AgSrF5 (C2/c) / ML-HSE06 / estimated energy gap 2.29 eV
C2H8N8O6Sr (C2/c) / ML-HSE06 / estimated energy gap 4.64 eV